Estimated by a model fitted to DFT

Q: What does ML-estimated r2SCAN meta-GGA give for interstitial Ba diffusion in ordered crystalline InGaZnO4 (q=+2)?
A: The migration barrier is 1.36 eV.

Q: What does surrogate HSE06 hybrid DFT give for Co migration by the interstitial mechanism in C (Fd-3m) (diamond-cubic, charge +3)?
A: The migration barrier is 1.93 eV.

Task: estimate the estimated r2SCAN meta-GGA result for He migration by the interstitial mechanism in CdTe (F-43m) (zinc-blende, charge 0).
Answer: migration barrier 0.55 eV

Task: estimate the surrogate r2SCAN meta-GGA result for interstitial Ag diffusion in AlN (q=0).
Answer: migration barrier 0.63 eV

Q: What does ML-estimated r2SCAN meta-GGA give for vanadium migration by the interstitial mechanism in WS2 (P63/mmc) (bulk 2H, charge +1)?
A: The migration barrier is 1.17 eV.

Q: What does surrogate r2SCAN meta-GGA give for interstitial P diffusion in orthorhombic Si2N2O (q=0)?
A: The migration barrier is 0.87 eV.

Task: estimate the estimated r2SCAN meta-GGA result for interstitial Ta diffusion in hexagonal La2O3 (q=+4).
Answer: migration barrier 1.8 eV

Q: What does ML-estimated HSE06 hybrid DFT give for Ge migration by the interstitial mechanism in Al2O3 (C2/m) (θ-phase, charge -2)?
A: The migration barrier is 0.76 eV.